Output of a DFT surrogate for known or invented materials

We ran ML-r2SCAN with HSE06's shift on non-crystalline titanium tantalum silicon niobium oxide (Ti0.35Ta0.29Si0.26Nb0.1O2.195) (remark: a learned potential made the glass; this method failed a lab check) and found that its predicted E_Tauc is 4.38 eV. When non-crystalline In-Se-Si (5 at.% Se and 2 at.% Si, balance In) is calculated with ML-r2SCAN with HSE06's shift (remark: a learned potential made the glass; this method failed a lab check), the predicted E_Tauc is 0.83 eV. We ran ML-r2SCAN with HSE06's shift on non-crystalline aluminum silicon strontium titanium oxide (Al0.41Si0.39Sr0.1Ti0.1O1.695) (remark: a learned potential made the glass; this method failed a lab check) and found that its predicted E_Tauc is 4.64 eV. We ran ML-r2SCAN with HSE06's shift on non-crystalline Sb-Se-Te (29 at.% Se and 19 at.% Te, balance Sb) (remark: a learned potential made the glass; this method failed a lab check) and found that its predicted E_Tauc is 0.61 eV. When amorphous Ta76Al24 oxide is calculated with ML-r2SCAN with HSE06's shift (remark: a learned potential made the glass; this method failed a lab check), the predicted E_Tauc is 4.77 eV. We ran ML-r2SCAN with HSE06's shift on amorphous Nb53Y32Ni15 oxide (remark: a learned potential made the glass; this method failed a lab check) and found that its predicted E_Tauc is 4.29 eV. When non-crystalline Se-Ge-S (25 at.% Ge and 11 at.% S, balance Se) is calculated with ML-r2SCAN with HSE06's shift (remark: a learned potential made the glass; this method failed a lab check), the predicted E_Tauc is 1.82 eV. We ran ML-r2SCAN with HSE06's shift on amorphous As57S43 (remark: a learned potential made the glass; this method failed a lab check) and found that its predicted E_Tauc is 1.60 eV. We ran ML-r2SCAN with HSE06's shift on amorphous Si76B12Ge12 oxide (remark: a learned potential made the glass; this method failed a lab check) and found that its predicted E_Tauc is 6.59 eV. When non-crystalline SiNbYON (25.1 at.% Si, 8.4 at.% Nb, 2.9 at.% Y, 39.4 at.% O and 24.2 at.% N) is calculated with ML-r2SCAN with HSE06's shift (remark: a learned potential made the glass; this method failed a lab check), the predicted E_Tauc is 3.52 eV. We ran ML-r2SCAN with HSE06's shift on non-crystalline S-Ag-Se (15 at.% Ag and 14 at.% Se, balance S) (remark: a learned potential made the glass; this method failed a lab check) and found that its predicted E_Tauc is 1.24 eV. When non-crystalline Se-Sb-Ge (32 at.% Sb and 20 at.% Ge, balance Se) is calculated with ML-r2SCAN with HSE06's shift (remark: a learned potential made the glass; this method failed a lab check), the predicted E_Tauc is 0.82 eV.